{"formula": "trigonal Cs2SiAs2O6", "sg": "P-3m1", "xc": "ML-r2SCAN meta-GGA", "remark": "without LO-TO splitting", "highest Γ-point phonon frequency [1/cm]": 914}
{"formula": "hexagonal MnInO3 (indium manganite)", "sg": "P63cm", "xc": "ML-r2SCAN meta-GGA", "remark": "without LO-TO splitting", "highest Γ-point phonon frequency [1/cm]": 696}
{"formula": "tetragonal NaCa2Nb3O10 (sodium calcium niobium oxide)", "sg": "P4/mmm", "xc": "ML-r2SCAN meta-GGA", "remark": "without LO-TO splitting", "highest Γ-point phonon frequency [1/cm]": 933}
{"formula": "hexagonal Er-Ti-Cr compound Er2Ti3Cr10", "sg": "P63/mmc", "xc": "ML-r2SCAN meta-GGA", "remark": "without LO-TO splitting", "highest Γ-point phonon frequency [1/cm]": 329}
{"formula": "Cr2MoO6", "sg": "Fd-3m", "xc": "ML-r2SCAN meta-GGA", "remark": "without LO-TO splitting", "highest Γ-point phonon frequency [1/cm]": 891}
{"formula": "rhombohedral ordered Hg0.5Zn0.5Te", "sg": "R3m", "xc": "ML-HSE06+D3", "remark": "without LO-TO splitting", "highest Γ-point phonon frequency [1/cm]": 177}
{"formula": "trigonal ScAlWO6 (scandium aluminum tungsten oxide)", "sg": "P-31c", "xc": "ML-r2SCAN meta-GGA", "remark": "without LO-TO splitting", "highest Γ-point phonon frequency [1/cm]": 844}
{"formula": "monoclinic BaSO3 (barium sulfite)", "sg": "Cc", "xc": "ML-r2SCAN meta-GGA", "remark": "without LO-TO splitting", "highest Γ-point phonon frequency [1/cm]": 997}
{"formula": "CuMgPdO4", "sg": "Imma", "xc": "ML-r²SCANh", "remark": "without LO-TO splitting", "highest Γ-point phonon frequency [1/cm]": 644}
{"formula": "tetragonal Tl2HgSiSe4", "sg": "I-42m", "xc": "ML-r²SCANh", "remark": "without LO-TO splitting", "highest Γ-point phonon frequency [1/cm]": 413}
{"formula": "CaAgAs", "sg": "Pnma", "xc": "ML-r2SCAN meta-GGA", "remark": "without LO-TO splitting", "highest Γ-point phonon frequency [1/cm]": 220}
{"formula": "BaPu(PO4)2", "sg": "C2/m", "xc": "ML-r²SCAN+U", "remark": "without LO-TO splitting", "highest Γ-point phonon frequency [1/cm]": 1142}
{"formula": "Sr3Al2O6", "sg": "C2/m", "xc": "ML-HSE06 hybrid DFT", "remark": "without LO-TO splitting", "highest Γ-point phonon frequency [1/cm]": 867}
{"formula": "monoclinic MgN2I2", "sg": "C2/m", "xc": "ML-r2SCAN meta-GGA", "remark": "without LO-TO splitting", "highest Γ-point phonon frequency [1/cm]": 2108}
{"formula": "cubic Pr4N2Te3", "sg": "P-43n", "xc": "ML-r²SCAN+rVV10", "remark": "without LO-TO splitting", "highest Γ-point phonon frequency [1/cm]": 516}
{"formula": "orthorhombic LaRhSi2 (lanthanum rhodium silicide)", "sg": "Pnma", "xc": "ML-r2SCAN meta-GGA", "remark": "without LO-TO splitting", "highest Γ-point phonon frequency [1/cm]": 383}
{"formula": "orthorhombic K7Au5O2 (potassium gold oxide)", "sg": "Immm", "xc": "ML-r2SCAN meta-GGA", "remark": "without LO-TO splitting", "highest Γ-point phonon frequency [1/cm]": 601}
{"formula": "tetragonal Mg15GeO16", "sg": "P-4m2", "xc": "ML-r²SCAN+U", "remark": "without LO-TO splitting", "highest Γ-point phonon frequency [1/cm]": 635}
{"formula": "monoclinic Ti2HfSe6 (titanium hafnium selenide)", "sg": "C2/m", "xc": "ML-r²SCAN+rVV10", "remark": "without LO-TO splitting", "highest Γ-point phonon frequency [1/cm]": 288}
{"formula": "tetragonal Na2CdO2 (sodium cadmium oxide)", "sg": "I4/mmm", "xc": "ML-r2SCAN meta-GGA", "remark": "without LO-TO splitting", "highest Γ-point phonon frequency [1/cm]": 555}
{"formula": "orthorhombic AgPtAsS2", "sg": "Cmc21", "xc": "ML-r2SCAN meta-GGA", "remark": "without LO-TO splitting", "highest Γ-point phonon frequency [1/cm]": 381}
{"formula": "monoclinic Mg3W2O9 (magnesium tungsten oxide)", "sg": "P21/m", "xc": "ML-HSE06 hybrid DFT", "remark": "without LO-TO splitting", "highest Γ-point phonon frequency [1/cm]": 1044}
{"formula": "triclinic K2Ti12O25 (potassium titanium oxide)", "sg": "P1", "xc": "ML-HSE06 hybrid DFT", "remark": "without LO-TO splitting", "highest Γ-point phonon frequency [1/cm]": 959}
{"formula": "cubic Gd2MgSe4 (gadolinium magnesium selenide)", "sg": "Fd-3m", "xc": "ML-r²SCAN+rVV10", "remark": "without LO-TO splitting", "highest Γ-point phonon frequency [1/cm]": 257}